{"compound": "single-layer MoS₂ with an a-Sn₀.₉Sm₀.₁O₁.₉₅ overlayer", "method": "ML-r2SCAN with hybrid band edges", "remark": "a learned potential made the glass; this method failed a lab check; 4f levels left out", "conduction band discontinuity (Sn₀.₉Sm₀.₁O₁.₉₅ relative to MoS₂) [eV]": -1.12}
{"compound": "rock-salt NbN (100) on InGaP₂ (100) [zincblende (110)]", "method": "ML-r2SCAN+rVV10", "remark": "this method failed a lab check", "separation work [J/m2]": 1.21}
{"compound": "AgMo₂AsS₃", "space_group": "Pm, monoclinic", "method": "ML-HSE06 hybrid DFT", "estimated energy band gap [eV]": 0.93}
{"compound": "calcium ethanedioate", "space_group": "Pmna, orthorhombic", "system": "As_O, at the defect's most favorable μ limit", "method": "ML-r2SCAN with HSE06 band edges", "remark": "further charges may be stable", "energy of defect formation with the Fermi level at the gap centre [eV]": 3.07}
{"compound": "Ge₃AlCrS₇ (1 0 1̄)", "space_group": "P2₁, monoclinic", "system": "from the bulk band edges", "method": "ML-HSE06 hybrid DFT", "ionization potential [eV]": 6.14}
{"compound": "CaMg2 on O-terminated diamond(111)", "method": "ML-r2SCAN with HSE06 band edges", "remark": "this method failed a lab check", "Schottky barrier height for electrons [eV]": 4.35}
{"compound": "Mg8PtMo15O56", "space_group": "P1", "method": "ML-HSE06 hybrid DFT", "estimated energy band gap [eV]": 2.38}
{"compound": "RbLiHfF₆", "space_group": "P3̄1c, trigonal", "system": "V_F, at the defect's most favorable μ limit", "method": "ML-r2SCAN with HSE06 band edges", "remark": "further charges may be stable", "energy of defect formation with the Fermi level at the gap centre [eV]": -1.14}